Surrogate-model predictions

Formula; Space group; Case; Theory; Result
WSe2; P63/mmc; Ga migration by the interstitial mechanism, bulk 2H, charge +1; ML-predicted DFT-r2SCAN; migration barrier 1.41 eV
4H-SiC; P63mc; Re on Si's site next to interstitial Si; ML-predicted DFT-HSE06; binding energy (positive if they attract) (Re_Si(0) + Si_i(+1) → Re_Si–Si_i(+1)) 2.41 eV